ML-DFT-r2SCAN gives an amorphous SiO$_{2}$/HfO$_{2}$ gate stack with 75% Cs–25% Nb oxide dipole layer (remark: a learned potential made the glass; this method failed a lab check; the HfO2 is largely crystalline) a threshold shift of -1.73 V.

ML-DFT-r2SCAN gives an amorphous SiO$_{2}$/HfO$_{2}$ gate stack with 75% Be–25% La oxide dipole layer (remark: a learned potential made the glass; this method failed a lab check; the HfO2 is largely crystalline) a threshold shift of -0.17 V.